CaCo6P4 (P-6m2); ML-r2SCAN; phonon free energy F_ph(600 K): -77 meV per atom
PrCrTeO6 (P-31c); ML-r2SCAN+U; phonon free energy F_ph(600 K): -34 meV per atom
LaGa3 (Pm-3m); ML-r2SCAN; phonon free energy F_ph(600 K): -217 meV per atom
Ba2Y2Bi2S (I4/mmm); ML-r2SCAN; phonon free energy F_ph(600 K): -240 meV per atom
SiZrTeO6 (P-31c); ML-r2SCAN; phonon free energy F_ph(600 K): -30 meV per atom
Br3O2(IrO3)2 (P21/c); ML-r2SCAN; phonon free energy F_ph(600 K): -70 meV per atom
Cs2Tl3Ag2I7 (Ima2); ML-r2SCAN+rVV10; phonon free energy F_ph(600 K): -310 meV per atom
Nd4TmBi7At4O16 (P21); ML-r2SCAN; phonon free energy F_ph(600 K): -133 meV per atom
YIn(AsO4)2 (I-4m2); ML-r2SCAN; phonon free energy F_ph(600 K): -39 meV per atom
LiMg2AlS4 (I-42m); ML-r2SCAN; phonon free energy F_ph(600 K): -86 meV per atom
InSi4P (C2); ML-r2SCAN+rVV10; phonon free energy F_ph(600 K): -85 meV per atom
CaSc4Cr8 (I4/mmm); ML-r2SCAN; phonon free energy F_ph(600 K): -145 meV per atom
Sc2Hf5O13 (R3); ML-r2SCAN; phonon free energy F_ph(600 K): -45 meV per atom
Bi5O2S5 (C2/m); ML-r2SCAN+U; phonon free energy F_ph(600 K): -181 meV per atom
HfMoS4 (P-6m2); ML-r2SCAN+rVV10; phonon free energy F_ph(600 K): -95 meV per atom
Ca5Ce4Se10O (P-1); ML-r2SCAN+rVV10; phonon free energy F_ph(600 K): -183 meV per atom
Sr11Al7H42 (R32); ML-r2SCAN; phonon free energy F_ph(600 K): 63 meV per atom
FeCu3Te3Se (P2); ML-r2SCAN; phonon free energy F_ph(600 K): -201 meV per atom
Fr3CdCl5 (I4/mcm); ML-r2SCAN+rVV10; phonon free energy F_ph(600 K): -265 meV per atom
GaIrIn4 (Pmma); ML-r2SCAN; phonon free energy F_ph(600 K): -219 meV per atom
SrBrF (P4/nmm); ML-r2SCAN+rVV10; phonon free energy F_ph(600 K): -168 meV per atom
MgAl2Se4 (I-4); ML-r2SCAN; phonon free energy F_ph(600 K): -138 meV per atom
SrGaH5 (Pna21); ML-r2SCAN; phonon free energy F_ph(600 K): 50 meV per atom
LiNaB2O(AsO4)2 (Ibam); ML-r2SCAN; phonon free energy F_ph(600 K): -3 meV per atom